Approximate values: calculated results with some random noise added.

The E_c(MgS₀.₅Se₀.₅) - E_c(Zn₀.₈₁₂₅Cd₀.₁₈₇₅Se) for the ZnₓCd₁₋ₓSe (x = 0.8125)/MgS₁₋ₓSeₓ (x = 0.5) interface (substrate: Zn₀.₈₁₂₅Cd₀.₁₈₇₅Se(001)), according to approximate HSE06 + SOC, is 0.6 eV.
Applied to the β-Al₀.₂₅In₀.₅Ga₁.₂₅O₃/β-AlGaO₃ interface (substrate: β-Ga₂O₃(010)), approximate dielectric-dependent hybrid + SOC gives the E_c(β-AlGaO₃) - E_c(β-Al₀.₂₅In₀.₅Ga₁.₂₅O₃) as about 1.6 eV.
The E_c(In₀.₇₅Al₀.₂₅P) - E_c(GaAs₀.₅₆₂₅P₀.₄₃₇₅) for GaAs0.5625P0.4375/In0.75Al0.25P on GaAs(001), according to approximate HSE06 + SOC, is about -0.19 eV.
Approximate HSE06 + SOC E_c(In₀.₆₂₅Ga₀.₃₇₅P) - E_c(Hg₀.₁₂₅Zn₀.₈₇₅S₀.₆₈₇₅Te₀.₃₁₂₅) for Hg0.125Zn0.875S0.6875Te0.3125/In0.625Ga0.375P on Ge(110) (remark: this method failed a lab check: barrier for electrons): about 0.19 eV.
The approximate HSE06 + SOC prediction for the E_c(Hg₀.₆₂₅Cd₀.₃₇₅S) - E_c(CdS) of the cadmium sulfide/HgₓCd₁₋ₓS (x = 0.625) interface (substrate: InP(110)) is about -0.73 eV.
Density functional theory with approximate HSE06 + SOC puts the E_c(In₀.₂₅Ga₀.₇₅As) - E_c(AlAs₀.₅P₀.₁₂₅Sb₀.₃₇₅) for the AlAs₀.₅P₀.₁₂₅Sb₀.₃₇₅/InₓGa₁₋ₓAs (x = 0.25) interface (substrate: In₀.₂₅Ga₀.₇₅As(001)) at about -0.7 eV.
For Al0.5625Ga0.4375As0.4375Sb0.5625/GaAs0.75Sb0.25 on InP(001), the approximate HSE06 + SOC E_c(GaAs₀.₇₅Sb₀.₂₅) - E_c(Al₀.₅₆₂₅Ga₀.₄₃₇₅As₀.₄₃₇₅Sb₀.₅₆₂₅) is -0.71 eV.
Using approximate HSE06 + SOC, we find that the E_c(GaAs₀.₉₃₇₅P₀.₀₆₂₅) - E_c(In₀.₂₅Al₀.₇₅P) for In0.25Al0.75P/GaAs0.9375P0.0625 on GaAs(001) is about 0.37 eV.
For the InₓGa₁₋ₓSb (x = 0.625)/InₓAl₁₋ₓSb (x = 0.875) interface (substrate: InAs₀.₂₅Sb₀.₇₅(001)) (remark: a layer has next to no gap), the E_c(In₀.₈₇₅Al₀.₁₂₅Sb) - E_c(In₀.₆₂₅Ga₀.₃₇₅Sb) expected from approximate HSE06 + SOC is 0.26 eV.
For reference, the approximate HSE06 + SOC E_c(Al₀.₆₂₅Ga₀.₃₇₅As₀.₃₁₂₅Sb₀.₆₈₇₅) - E_c(In₀.₅Ga₀.₅As₀.₉₃₇₅Sb₀.₀₆₂₅) for the In₀.₅Ga₀.₅As₀.₉₃₇₅Sb₀.₀₆₂₅/Al₀.₆₂₅Ga₀.₃₇₅As₀.₃₁₂₅Sb₀.₆₈₇₅ interface (substrate: In₀.₆₈₇₅Al₀.₃₁₂₅As(001)) is 0.88 eV.
The approximate dielectric-dependent hybrid + SOC E_c(β-Al₁.₅Ga₀.₅O₃) - E_c(β-Al₀.₇₅Ga₁.₂₅O₃) for the β-(AlₓGa₁₋ₓ)₂O₃ (x = 0.375)/β-(AlₓGa₁₋ₓ)₂O₃ (x = 0.75) interface (substrate: β-Al₁.₅Ga₀.₅O₃(010)) is about 0.7 eV.
Next is the In₀.₂₅Al₀.₇₅As₀.₄₃₇₅Sb₀.₅₆₂₅/aluminum antimonide interface (substrate: Al₀.₄₃₇₅Ga₀.₅₆₂₅Sb(001)), where approximate HSE06 + SOC puts the E_c(AlSb) - E_c(In₀.₂₅Al₀.₇₅As₀.₄₃₇₅Sb₀.₅₆₂₅) at about 0.25 eV.
